Calculated results with some random noise added

compound, space group, system, theory, remark, result
wurtzite AlN, -, S on N's site next to Sc on Al's site, approximate HSE06, -, binding energy (attraction positive) for S_N(+1) + Sc_Al(0) → S_N–Sc_Al(+1) -0.17 eV
cuprite Cu2O, -, Sb in interstitial configuration with charge +1, approximate r2SCAN, "The lowest form's or the saddle's largest moves, in the smaller cell and then in HSE06, add up to over 0.8 Å, so HSE06's value is less sure; In HSE06, in the smaller cell, the end of a hop relaxed to below the form that HSE06's barrier counts from, so that barrier may be too low by about 0.2 eV", rate-limiting migration barrier (in all three dimensions) 0.08 eV
"crystalline InGaZnO4, with Ga and Zn ordered in rows", -, Si substituting for Ga paired with a single Ga vacancy at nearest-neighbour distance, approximate HSE06, the host may rearrange around Si_Ga–v_Ga(+1); Si_Ga–v_Ga can rearrange into a lower defect; the host may rearrange around v_Ga(0); v_Ga can rearrange into a lower defect, binding energy at E_F = the valence band's top 1.14 eV
α-Al2O3, -, interstitial O, approximate HSE06, the host may rearrange around O_i(+2), thermodynamic charge transition level (+2/+1) from the valence band 0.17 eV
β-Ga2O3, C2/m, Be_Ga-C_O complex, approximate HSE06, -, binding energy for Be_Ga(-1) + C_O(-1) → Be_Ga–C_O(-2) -0.56 eV
tetragonal SrTiO3, -, Mg substituting for Ti next to a H interstitial, approximate HSE06, "sensitive to the host's soft mode; the perfect host can distort, which the reference lacks; the host may rearrange around Mg_Ti(0)", binding energy (positive if they attract) (between neutral defects) 2.44 eV
CaF2, Fm-3m, 1NN complex of the Y_Ca substitutional defect with one F atom in an interstitial position, approximate HSE06, the host may rearrange around Y_Ca–F_i(-1), binding energy (positive if they attract) (Y_Ca(0) + F_i(-1) → Y_Ca–F_i(-1)) 0.57 eV
germanium, -, N on interstitial sites in the -1 charge state, approximate HSE06, "At the lowest form or the saddle a carrier is only weakly bound, and spreads over much of the supercell", migration enthalpy (in all three dimensions) 0.7 eV
zinc-blende SiGe, F-43m, "first-neighbour pair formed by substitutional Sb on the Si site and a single B atom replacing Si, an ordered alloy", approximate HSE06, B_Si(-1) can rearrange into a lower defect, binding energy (Fermi level at the conduction band's bottom) -0.03 eV
4H-SiC, P63mc, C_Si-F_C pair, approximate HSE06, -, "+2/+1 level, VBM-referenced 1.47 eV"
monoclinic HfO2, P21/c, S_O-S_O complex, approximate HSE06, the host may rearrange around S_O–S_O(+8); S_O–S_O(+8) may not be converged; S_O–S_O(+6) may not be converged; the host may rearrange around S_O–S_O(+6); a level of S_O–S_O may be missing, +8/+6 thermodynamic level (from VBM) 0.57 eV
NiSi, Pnma, "vacancy-mediated Mo_Ni (V_Ni partner), orthorhombic", approximate r2SCAN, -, rate-limiting migration barrier (along [0 1 0]) 2.27 eV
zinc-blende GaAs, -, S on As's site next to Se on As's site, approximate HSE06, the host may rearrange around S_As–Se_As(0), +2/0 level relative to the VBM 0.94 eV
silicon, -, Al_Si-Au_Si complex, approximate HSE06, -, -1/-2 ionization level above the VBM 1.08 eV
diamond, -, B_C-H_i complex, approximate HSE06, -, "energy lowering upon pairing, B_C(-1) + H_i(0) → B_C–H_i(-1) -0.09 eV"
MgO, Fm-3m, Li on the Mg site next to N at an O site, approximate HSE06, -, binding energy of the complex formed via Li_Mg(-1) + N_O(0) → Li_Mg–N_O(-1) 0.23 eV